Learned estimates of DFT results for materials that may not exist (not first-principles results):

When BaTbMn2O6 (space group #14) is calculated with ML-r2SCAN+U, the √⟨v_F²⟩ is 5.13 ×10⁵ m/s.
When Ti2Pd4Zn3 (space group #12) is calculated with ML-DFT (r2SCAN), the interband contribution to ε_2 at 2 eV is 23.5.
We ran ML-DFT (r2SCAN) on Sc2Co2P3 (space group #63) and found that its interband contribution to ε_2 at 1.25 eV is 23.1.
When Pnma YScO3(100) on I-42d ZnSnAs2(110), fit 2 is calculated with ML-r2SCAN+rVV10 with HSE06 band edges, the conduction band discontinuity ΔE_c (positive if higher in YScO3) is 2.67 eV.
We ran ML-DFT (r2SCAN) on Cu2ZnTiS4 (space group #121) and found that its electron polaron effective mass is 0.99 m_0.
We ran ML-r2SCAN shifted to the HSE06 gap on Ca2CdWO6 (space group P21/c) and found that its optical anisotropy Δn (589 nm) is 0.026.
We ran ML-DFT (r2SCAN) on TaFeRu14 (space group #65) and found that its interband contribution to ε_2 at 0.5 eV is 204.
We ran ML-DFT (r2SCAN) on alpha-magnesium sulfate and found that its E_bind of the hole polaron is 414 meV.
When the (0001) surface of Li5Er2GaCF10 (space group #164) (from the bulk band edges) is calculated with ML-DFT (r2SCAN) (remark: 4f levels left out), the conduction band minimum below the vacuum level is 1.08 eV.
We ran ML-DFT (r2SCAN) on the (1 0 5) surface of ErHg2P2 (space group #139) and found that its directionally averaged tensile surface stress is 0.94 N/m.
We ran ML-r2SCAN with HSE06 band edges on the interface between La3Sn7 and c-BN(110) (remark: this method failed a lab check) and found that its Schottky barrier Φ_p is 3.59 eV.
When Ti2MnV2P2Pt (space group #46) is calculated with ML-DFT (r2SCAN), the Drude plasma energy (maximum over directions) is 1.98 eV.
When a neutral vacancy on the Nb sublattice in BeNb2SiNi2Rh5 (space group #166) (Nb-rich conditions) is calculated with ML-DFT (r2SCAN), the formation energy without structural relaxation is 3.27 eV.
We ran ML-r2SCAN+U+rVV10 shifted to the HSE06 gap on NiNpCl6 (space group #162) and found that its static refractive index n(0) is 1.86.
We ran ML-DFT (r2SCAN) on Sc6NiSn2 (space group #189) and found that its total magnon bandwidth W_mag is 457 meV.
When Ca2Zn3Si (space group R-3m) is calculated with ML-DFT (r2SCAN), the mean imaginary dielectric constant ε₂ due to interband transitions at wavelengths of 800 to 2500 nm is 36.3.